Surrogate-model predictions

Task: estimate the ML-predicted r2SCAN+rVV10 result for P4/mmm CoPt(001) on P-3m1 Er2O2Se(0001) (remark: this method failed a lab check: work of separation).
Answer: work of separation per unit area 1.98 J m-2

Q: What does ML-predicted r2SCAN+rVV10 give for Rh(111) on Li-ended LiAlO2(101) (γ-LiAlO2 structure) (remark: this method failed a lab check: a work of adhesion's change between two substrates)?
A: The interface separation energy is 0.8 J m-2.

Task: estimate the ML-predicted r2SCAN+rVV10 result for a PtAl(110)/Ho(10-11) stack.
Answer: work of separation per unit area 3.6 J m-2

Q: What does ML-predicted r2SCAN+rVV10 give for an In(101)/Hf3Te2(001) stack?
A: The work of separation per unit area is 0.47 J m-2.

Task: estimate the ML-predicted r2SCAN+rVV10 result for a NbC(100)/Ir(100) stack.
Answer: work of separation per unit area 3.64 J m-2

Task: estimate the ML-predicted r2SCAN+rVV10 result for a FePt(101)/Bi2Te3(0001) stack (remark: this method failed a lab check: work of separation).
Answer: work of separation per unit area 1.05 J m-2

Task: estimate the ML-predicted r2SCAN+rVV10 result for a Ni3Ge(110)/RuGe(100) stack (remark: this method failed a lab check: work of separation).
Answer: work of separation per unit area 3.96 J m-2

Task: estimate the ML-predicted r2SCAN+rVV10 result for a MnSb(10-10)/ThSe(100) stack.
Answer: work of separation per unit area 1.4 J m-2

Task: estimate the ML-predicted r2SCAN+rVV10 result for I4/mmm MoSi2(001) on P-3m1 HfS2(0001) (remark: this method failed a lab check: work of separation).
Answer: work of separation per unit area 0.68 J m-2

Q: What does ML-predicted r2SCAN+rVV10 give for β-NaFeO2-structured LiGaO2(010) covered by Rh(001) (remark: this method failed a lab check: a work of adhesion's change between two substrates)?
A: The interface separation energy is 1.78 J m-2.

Q: What does ML-predicted r2SCAN+rVV10 give for a Nb5Ge3(101)/ZnGeN2(010) stack (remark: this method failed a lab check: work of separation)?
A: The work of separation per unit area is 2.95 J m-2.

Q: What does ML-predicted r2SCAN+rVV10 give for a TiSi2(001) (Fddd)/cubic ZrO2(111) stack (remark: this method failed a lab check: work of separation)?
A: The work of separation per unit area is 1.37 J m-2.

Q: What does ML-predicted r2SCAN+rVV10 give for Fm-3m SrCl2(111) on P-3m1 La2O2Se(0001)?
A: The work of separation per unit area is 0.28 J m-2.

Q: What does ML-predicted r2SCAN+rVV10 give for a CuAl(10-1)/NbP(101) stack?
A: The work of separation per unit area is 2.69 J m-2.

Q: What does ML-predicted r2SCAN+rVV10 give for an AlPO4(10-10)/AlInN2(010) [wurtzite (10-10)] stack?
A: The work of separation per unit area is 1.21 J m-2.

Q: What does ML-predicted r2SCAN+rVV10 give for a ScB2(11-20)/Bi4Se3(0001) stack?
A: The work of separation per unit area is 1.73 J m-2.

Q: What does ML-predicted r2SCAN+rVV10 give for a ZnIn2Se4(100)/RbMnF3(100) stack?
A: The work of separation per unit area is 0.28 J m-2.

Task: estimate the ML-predicted r2SCAN+rVV10 result for a ScGe(001)/CoSi2(110) stack.
Answer: work of separation per unit area 2.48 J m-2

Task: estimate the ML-predicted r2SCAN+rVV10 result for a Hf2Ge(112)/Cu3Ge(100) stack.
Answer: work of separation per unit area 3.16 J m-2

Task: estimate the ML-predicted r2SCAN+rVV10 result for a MoP2(010)/PtS(110) stack (remark: this method failed a lab check: work of separation).
Answer: work of separation per unit area 1.82 J m-2

Task: estimate the ML-predicted r2SCAN+rVV10 result for MgB-terminated aluminium diboride-structured MgB2(10−14) covered by Zn(0001) (remark: this method has passed no lab check, and failed one on pairs that react).
Answer: interface separation energy 1.71 J m-2

Q: What does ML-predicted r2SCAN+rVV10 give for a fcc Co(111)/Ag3PS4(100) stack (remark: this method failed a lab check: work of separation)?
A: The work of separation per unit area is 1.59 J m-2.

Q: What does ML-predicted r2SCAN+rVV10 give for an YMg(110)/SrO(100) stack (remark: this method failed a lab check: work of separation)?
A: The work of separation per unit area is 1.01 J m-2.

Q: What does ML-predicted r2SCAN+rVV10 give for a Pd13Te3(111)/Ti2AlC(0001) stack?
A: The work of separation per unit area is 4.3 J m-2.